{"formula": "C13H22O", "sg": "P-1", "case": "substitutional chlorine impurity at the oxygen site", "xc": "ML-r²SCAN with HSE06 band edges", "remark": "further charges may be stable", "(0/-) charge transition level above the VBM [eV]": 4.92}
{"formula": "ZrSiTe/1L SnS2", "xc": "ML-r²SCAN+rVV10", "Wad (unrelaxed) [J/m²]": 0.23}
{"formula": "CrFe3PtO8", "sg": "P2_1/c", "xc": "ML-r²SCAN+U", "predicted band gap Eg [eV]": 1.34}
{"formula": "Tm4AsS3", "sg": "Pm-3m", "xc": "ML-DFT-r2SCAN", "bulk elastic modulus [GPa]": 103}
{"formula": "Ta11Te12 (21-1) surface", "sg": "P-1", "xc": "ML-DFT-r2SCAN", "work function Φ [eV]": 4.28}
{"formula": "Cs6AuH3F2", "sg": "C2", "xc": "ML-r²SCAN+rVV10", "bulk elastic modulus [GPa]": 13.6}
{"formula": "Ti3Tc2Mg (001) surface", "sg": "P4/mmm", "xc": "ML-RPBE", "ΔE_H (RPBE) [eV]": -0.57}
{"formula": "Ba3Ti2Sb4", "sg": "C2/m", "xc": "ML-r²SCAN+rVV10", "predicted band gap Eg [eV]": 0.00}